# Learned estimates of DFT results for known or invented materials

## RuAl/GaN (0001) interface
ML-DFT-r2SCAN results
interfacial energy: 2.0 J m-2

## V3Pd on AlGaN2(0001)
ML-DFT-r2SCAN results
interfacial energy: 0.6 J m-2

## NbGa<sub>3</sub>/In<sub>2</sub>AsP (110) interface
ML-DFT-r2SCAN results
interfacial energy: 1.1 J m-2

## TiFe/CdZnTe<sub>2</sub> (001) interface
ML-DFT-r2SCAN results
interfacial energy: 1.0 J m-2

## RhSn<sub>2</sub>/SiGe (001) interface
ML-DFT-r2SCAN results
interfacial energy: 0.7 J m-2

## VIr/SiGe (110) interface
ML-DFT-r2SCAN results
interfacial energy: 0.6 J m-2

## Hf<sub>5</sub>Si<sub>3</sub>/Si (001) interface, with interfacial Ga
ML-DFT-r2SCAN results
interfacial energy: 1.0 J m-2

## LaZn<sub>4</sub>/4H-SiC (000-1) interface
ML-DFT-r2SCAN results
interfacial energy: 1.7 J m-2

## NiGe/ZnS (001) interface
ML-DFT-r2SCAN results
interfacial energy: 1.4 J m-2

## Ru on 6H-SiC(000-1)
ML-DFT-r2SCAN results
interfacial energy: 1.4 J m-2

## ScGe/Ga<sub>2</sub>AsP (001) interface
ML-DFT-r2SCAN results
interfacial energy: -0.3 J m-2

## C<sub>49</sub>-TiSi<sub>2</sub>/CdS (10-10) interface
ML-DFT-r2SCAN results
interfacial energy: 0.3 J m-2

## NbCrN/H-terminated diamond (111) interface
ML-DFT-r2SCAN results
interfacial energy: 0.2 J m-2

## TiSb<sub>2</sub>/3C-SiC (110) interface
ML-DFT-r2SCAN results
interfacial energy: 2.2 J m-2

## Sc<sub>2</sub>Sb/Si (001) interface, with interfacial Ir
ML-DFT-r2SCAN results
interfacial energy: -0.2 J m-2

## ErAu on CdTe(110)
ML-DFT-r2SCAN results
interfacial energy: -0.3 J m-2

## Gd/H-terminated diamond (111) interface
ML-DFT-r2SCAN results
interfacial energy: -0.4 J m-2

## NbRh/4H-SiC (000-1) interface
ML-DFT-r2SCAN results
interfacial energy: 0.9 J m-2

## Zr on F-terminated diamond(110)
ML-DFT-r2SCAN results
interfacial energy: -4.3 J m-2

## Cr3Ga on Ga2AsSb(110)
ML-DFT-r2SCAN results
interfacial energy: 1.6 J m-2

## ScNi<sub>5</sub>/AlGaN<sub>2</sub> (0001) interface
ML-DFT-r2SCAN results
interfacial energy: 1.0 J m-2

## Ti<sub>2</sub>Ga<sub>3</sub>/InAlP<sub>2</sub> (110) interface
ML-DFT-r2SCAN results
interfacial energy: 0.7 J m-2

## HfPd<sub>3</sub>/O-terminated diamond (001) interface
ML-DFT-r2SCAN results
interfacial energy: -1.9 J m-2

## IrSi/H-terminated diamond (111) interface
ML-DFT-r2SCAN results
interfacial energy: 0.9 J m-2

## Hf/CdSe (0001) interface
ML-DFT-r2SCAN results
interfacial energy: -0.6 J m-2

## MgIn/Si (111) interface
ML-DFT-r2SCAN results
interfacial energy: 0.6 J m-2

## Lu<sub>5</sub>Si<sub>3</sub>/Si (110) interface, with interfacial Pt
ML-DFT-r2SCAN results
interfacial energy: 0.0 J m-2

## YSi/InAs (110) interface
ML-DFT-r2SCAN results
interfacial energy: -0.5 J m-2

## RhPb<sub>2</sub>/SiGe (001) interface
ML-DFT-r2SCAN results
interfacial energy: 0.3 J m-2

## Au<sub>3</sub>Cu/β-Ga<sub>2</sub>O<sub>3</sub> (001) interface
ML-DFT-r2SCAN results
interfacial energy: 1.6 J m-2

## Re on 6H-SiC(000-1)
ML-DFT-r2SCAN results
interfacial energy: 1.9 J m-2

## Ni<sub>3</sub>Ge/InGaAs<sub>2</sub> (110) interface
ML-DFT-r2SCAN results
interfacial energy: 1.0 J m-2